Surrogate-model predictions

## α-quartz SiO2 (No. 154), complex formed by a C dopant on a Si site and an Ag dopant on a Si site
ML-estimated HSE06 hybrid DFT results
pair binding energy (neutral pair from neutral constituents, positive if bound): 1.52 eV

## β-Si3N4 (No. 176), complex formed by a Mn interstitial defect and Si on the N site
ML-estimated HSE06 hybrid DFT results
pair binding energy (n-type limit, EF = Ec, positive if bound): 0.4 eV